Estimates for ideal, clean interfaces

orthorhombic Ca₃SiO(100) covered by cubic ZrRu(110); ML-r²SCAN+rVV10 (remark: this method failed a lab check: work of separation); work per unit area to separate the interface into two free surfaces 1.48 J/m2
cubic GaP(110) covered by antifluorite Ir₂P(110); ML-r²SCAN+rVV10 (remark: this method failed a lab check: work of separation); work per unit area to separate the interface into two free surfaces 2.59 J/m2
ferroelectric orthorhombic ZrO₂(210) covered by rhombohedral CdCN₂(112̄0); ML-r²SCAN+rVV10; work per unit area to separate the interface into two free surfaces 1.39 J/m2
P-6m2 LiPd(10-11) on Fm-3m BaO(100); ML-r²SCAN+rVV10 (remark: this method failed a lab check: work of separation); work per unit area to separate the interface into two free surfaces 1.1 J/m2
anti-CdI2-structured Nb₂C(011̄2) with an Ir(111) overlayer; ML-r²SCAN+rVV10 (remark: this method has passed no lab check, and failed one on pairs that react); reversible work per unit area to separate the interface into two free surfaces 4.5 J/m2
trigonal Sm₂O₂S(011̄1) covered by hexagonal CaP(101̄0); ML-r²SCAN+rVV10; work per unit area to separate the interface into two free surfaces 0.96 J/m2
CsCl-type SmRh(110) covered by hexagonal NbAu₂(101̄1); ML-r²SCAN+rVV10; work per unit area to separate the interface into two free surfaces 3.07 J/m2
cubic YbHg(110) covered by L12 ScRh₃(100); ML-r²SCAN+rVV10; work per unit area to separate the interface into two free surfaces 3.32 J/m2
C2/m Pt3Si(11-1) on P-3m1 La2O2S(0001); ML-r²SCAN+rVV10 (remark: this method failed a lab check: work of separation); work per unit area to separate the interface into two free surfaces 1.28 J/m2
tetragonal Sn(101) covered by tetragonal NbP(101); ML-r²SCAN+rVV10; work per unit area to separate the interface into two free surfaces 1.96 J/m2
tetragonal NbPd₃(112) covered by fcc Pd(110); ML-r²SCAN+rVV10; work per unit area to separate the interface into two free surfaces 3.94 J/m2
ZrSi2-type HfGe₂(010) covered by orthorhombic Ni₂Ge(100); ML-r²SCAN+rVV10; work per unit area to separate the interface into two free surfaces 3.25 J/m2